Output of a DFT surrogate for possibly hypothetical materials (not first-principles results)

Calculations on interstitial Sr (Sr_i) diffusion in Sr2ZrTiO6 (Fm-3m, #225) (ion charge: 2, path: the easiest) with ML-HSE06 on a learned potential's paths yield a migration energy of 0.90 eV. With ML-r²SCAN on a learned potential's paths, we obtain for Al vacancy (V_Al) diffusion in Al5Si3 (P63/mcm, #193) (path: the easiest) a migration energy of 0.56 eV. With ML-r²SCAN on a learned potential's paths, we obtain for O migration by the vacancy mechanism in Y5Ge3O (P63/mcm) (path: the easiest) a migration energy of 2.00 eV. With ML-HSE06 on a learned potential's paths, we obtain for Ba vacancy (V_Ba) diffusion in Ba3GdIrO7 (P21/m, #11) (ion charge: 2, path: the easiest) a migration energy of 1.30 eV. With ML-r²SCAN on a learned potential's paths, we obtain for Y vacancy (V_Y) diffusion in Y5Au2 (C2/c, #15) (path: the easiest) a migration energy of 0.65 eV. With ML-HSE06 on a learned potential's paths, we obtain for Pt vacancy (V_Pt) diffusion in SrPtSbOTi2 (P21/m, #11) (ion charge: 1, path: the easiest) a migration energy of 1.51 eV. Calculations on S vacancy (V_S) diffusion in La3NiAlS7 (P63, #173) (ion charge: -2, path: the easiest) with ML-r²SCAN+rVV10 on a learned potential's paths yield a migration energy of 1.10 eV. With ML-HSE06 on a learned potential's paths, we obtain for O vacancy (V_O) diffusion in Sm2PdO4 (Cmce, #64) (ion charge: -2, path: the easiest) a migration energy of 0.80 eV. Calculations on Mg migration by the interstitial mechanism in Mg2HgS3 (Fdd2) (charge: 2, path: the easiest) with ML-HSE06 on a learned potential's paths yield a migration energy of 0.86 eV. Calculations on interstitial Cs (Cs_i) diffusion in Cs2GeS3 (P63/mmc, #194) (ion charge: 1, path: the easiest) with ML-r²SCAN on a learned potential's paths yield a migration energy of 0.18 eV. Calculations on Sr migration by the vacancy mechanism in SrBiO3 (R-3) (charge: 2, path: the easiest) with ML-HSE06 on a learned potential's paths yield a migration energy of 1.85 eV. Calculations on interstitial N (N_i) diffusion in Mn15GaGe4N (P63/mmc, #194) (path: the easiest) with ML-r²SCAN on a learned potential's paths yield a migration energy of 1.18 eV. With ML-HSE06 on a learned potential's paths, we obtain for In vacancy (V_In) diffusion in InAlO3 (P63/mmc, #194) (ion charge: 3, path: the easiest) a migration energy of 2.42 eV. Calculations on interstitial Ge (Ge_i) diffusion in GeSiAs2 (Pm, #6) (ion charge: 3, path: the easiest) with ML-HSE06 on a learned potential's paths yield a migration energy of 0.42 eV. With ML-HSE06 on a learned potential's paths, we obtain for interstitial In (In_i) diffusion in GaIn3P4 (P-43m, #215) (ion charge: 3, path: the easiest) a migration energy of 0.94 eV. Calculations on Ir vacancy (V_Ir) diffusion in IrAl (P63/mmc, #194) (path: the easiest) with ML-r²SCAN on a learned potential's paths yield a migration energy of 2.77 eV. With ML-r²SCAN on a learned potential's paths, we obtain for interstitial Ir (Ir_i) diffusion in IrCu3 (Pm-3m, #221) (path: the easiest) a migration energy of 0.83 eV. With ML-r²SCAN on a learned potential's paths, we obtain for Ni migration by the vacancy mechanism in Ta2GaNiHgO8 (P-1) (charge: 2, path: the easiest) a migration energy of 2.26 eV. Calculations on Ba vacancy (V_Ba) diffusion in BaIn5 (Cmmm, #65) (path: the easiest) with ML-r²SCAN on a learned potential's paths yield a migration energy of 1.38 eV. With ML-r²SCAN on a learned potential's paths, we obtain for N vacancy (V_N) diffusion in titanium(III) nitride (TiN) (Fm-3m, #225) (path: the easiest) a migration energy of 3.71 eV. With ML-r²SCAN on a learned potential's paths, we obtain for Ag migration by the vacancy mechanism in AgGaO2 (R-3m) (charge: 1, path: the easiest) a migration energy of 0.51 eV. With ML-HSE06 on a learned potential's paths, we obtain for Ag vacancy (V_Ag) diffusion in silver indium disulfide (AgInS2) (I-42d, #122) (ion charge: 1, path: the easiest) a migration energy of 0.62 eV. Calculations on O vacancy (Vac_O) diffusion in CdThV2O8 (I-4m2, #119) (ion charge: -2, path: the easiest) with ML-HSE06 on a learned potential's paths yield a migration energy of 0.67 eV. With ML-r²SCAN on a learned potential's paths, we obtain for Sr vacancy (V_Sr) diffusion in strontium metaniobate (SrNb2O6) (Pnma, #62) (ion charge: 2, path: the easiest) a migration energy of 3.27 eV.